Output of a DFT surrogate for possibly hypothetical materials (not calculations):

Task: estimate the ML-r²SCAN result for LiO3RbTi (Cmcm) (at 300 K).
Answer: median phonon group velocity (heat-carrying modes) 3.19 km s⁻¹

Task: estimate the ML-r2SCAN+rVV10 shifted to the HSE06 gap result for At3CdHf3N14P11 (P-1).
Answer: Δn(589 nm) 0.28